Task: estimate the ML-HSE result for Ca$_4$AlTaO$_8$ in Cmmm, no. 65.
Answer: high-frequency dielectric constant 3.6

Q: What does ML-r2SCAN with hybrid band edges, after melting in r2SCAN give for an InGaAs$_2$ channel with an a-ScO$_{1.09}$N$_{0.27}$ dielectric (remark: this method failed a lab check)?
A: The CBO (Sc$_1$O$_{1.09}$N$_{0.27}$ relative to InGaAs$_2$) is 2.3 eV.

Q: What does ML-r2SCAN+rVV10 give for the (001) SrRh$_2$Ga$_2$ surface in I4/mmm, no. 139?
A: The γ$_{surf}$ is 1.2 J/m2.

Q: What does ML-r2SCAN+rVV10 with HSE06 band edges give for CdSnP$_2$(110) with a WSi$_2$(001) overlayer (remark: this method failed a lab check)?
A: The barrier height Φ$_{Bn}$ is 0.3 eV.